Estimated by a model fitted to DFT

crystal  space group  system  functional  result
zinc-blende InP  -  K on In's site next to a vacancy of In  ML-HSE06  binding energy (Fermi level at the valence band's top) 1.76 eV
AlN  -  complex of an interstitial vanadium atom and an Y-on-Al substitution  surrogate HSE06  association energy (Y_Al (q = 0) + vanadium_i (q = -1) ⇌ (Y_Al-vanadium_i) (q = -1), positive if bound) 0.79 eV
diamond cubic Si  Fd-3m  complex of a single Si interstitial and P on the Si sublattice at nearest-neighbour separation  surrogate HSE06  binding energy in the neutral charge state 1.24 eV
monoclinic HfO2  -  Cd_Hf substitution paired with a K_Hf substitution  ML-predicted HSE06  defect-pair binding energy for Cd_Hf(-1) + K_Hf(-1) → Cd_Hf–K_Hf(-2) 1.17 eV
bulk 2H-WSe2  -  Te at a site normally held by Se next to the La-on-W substitution  ML-HSE06  binding energy for La_W(0) + Te_Se(0) → La_W–Te_Se(0) 0.19 eV
β-Ga2O3  -  first-neighbour pair formed by the Ga monovacancy and W at a site normally held by Ga  ML-predicted HSE06  binding energy (Fermi level at the conduction band's bottom) 0.92 eV
hexagonal La2O3  -  Mg on La's site next to S on O's site  estimated HSE06  binding energy of the +5 complex 2.65 eV
bixbyite In2O3  -  N at an interstitial site next to the Sc-on-In substitution  surrogate HSE06  reaction energy gain for Sc_In(0) + N_i(+1) → Sc_In–N_i(+1) 0.46 eV